Estimates, from a fitted model

# ML-estimated zero-frequency dielectric constant; ML-estimated melting point T_m [kelvin]; ML-estimated Debye temperature [K]; ML-estimated forbidden gap [electron-volts]; ML-estimated highest phonon frequency [cm⁻¹]
Fe₂RhCl₉ (space group P3̄m1, #164) = 6.0 580 195 1.77 393
W₀.₉₆Si₀.₀₄S₂ = 11.0 1600 254 2.10 480
V₂NaSb₃O₁₁ = 13.6 1400 456 2.58 906
Gd₄Zr₃O₁₂ = 26.4 2600 485 5.16 755
Mn₀.₈₅Sn₀.₁₅Cr₂O₄ = 10.6 2200 540 2.69 679
CsNO₂ = 5.1 590 155 3.51 1345
VBi(SO₄)₂ = 16.9 970 338 2.27 1225
Ca4Fe3ErO10 = 19.6 1800 475 2.20 712